ML estimates for known or invented materials (not simulated directly):

We ran ML-r2SCAN shifted to the HSE06 gap on Ag3RuF6 (P21/c) and found that its maximum theoretical PV efficiency for a 0.5-micrometer-thick absorber (direct absorption only) is 11 %.

We ran ML-r2SCAN+rVV10 shifted to the HSE06 gap on HfSe5Sr2Zn (No. 36) and found that its maximum theoretical PV efficiency for a 0.5-micrometer-thick absorber (direct absorption only) is 20 %.

We ran ML-r2SCAN shifted to the HSE06 gap on SrSeO3 (P21/c) and found that its maximum theoretical PV efficiency for a 0.5-micrometer-thick absorber (direct absorption only) is 0 %.

When Si16H28CoN10O10 (P-1) is calculated with ML-r2SCAN+rVV10 shifted to the HSE06 gap, the maximum theoretical PV efficiency for a 0.5-micrometer-thick absorber (direct absorption only) is 0 %.